At the ML-r2SCAN+rVV10 with HSE06 band edges level, Au(001) bonded to BaO(001) shows an n-type SBH of 2.30 eV.
At the ML-r2SCAN+rVV10 level, non-crystalline SnO2-In2O3-SiO2 (molar ratio 83.4:7:9.6) (remark: a learned potential made the glass) shows a Young's modulus E of 119 GPa.
At the ML-HSE level, NaSbO2F2 (space group P21/c) shows an estimated bandgap of 4.15 eV.
According to ML-DD-r2SCANH with spin-orbit coupling, O6RaSr2Te (space group Fm-3m) has an estimated bandgap of 6.13 eV.
According to ML-r2SCAN+rVV10, Al4Sb3P (space group I-42m) has an effective hole mass of 0.44 m_0.
According to ML-r²SCAN, the neutral point defect Va_O in Ba2O6V (space group Fm-3m) (oxygen-rich environment) has a defect formation energy of -0.74 eV.
According to ML-HSE, the point defect Eu_Ba in NZP-type BaO24P6Zr4 (remark: further charges may be stable) has a (+/0) CTL above the VBM of 2.41 eV.
According to ML-r²SCAN, the neutral point defect Vac_Co in C4Co4Hf (space group P-3m1) (cobalt-rich environment) has a defect formation energy of 1.38 eV.
At the ML-HSE06+D3 level, Cd4PoSeTe2 (space group I-4) shows a formation enthalpy of -0.47 eV atom⁻¹.
At the ML-HSE level, BrHg2SbSe3 (space group P-3m1) shows an estimated bandgap of 1.48 eV.
According to ML-r²SCAN, S in Au at 500 K has a ΔG_seg (bulk → GB) of -0.69 eV.
At the ML-r²SCAN level, amorphous Al2O3 with a crystalline Al3Mo overlayer (remark: a learned potential made the glass; this method failed a lab check) shows a Φm,eff of 3.78 eV.
According to ML-r²SCAN, AlCaN5Sr2W (space group P-1) has an effective mass of electrons of 1.24 m_0.
At the ML-r2SCAN+rVV10 level, non-crystalline Si0.64Al0.26B0.1O0.73N0.73 (remark: a learned potential made the glass) shows a Young's modulus E of 162 GPa.
According to ML-r2SCAN+rVV10 with HSE06 band edges, BaSiO3(001)/Rb2PtCl6(111), coincidence cell 2 has a valence-band edge of BaSiO3 above that of Rb2PtCl6 of 0.92 eV.
According to ML-r2SCAN+rVV10, C16H16BrF3O2 (space group P21) has an estimated bandgap of 3.89 eV.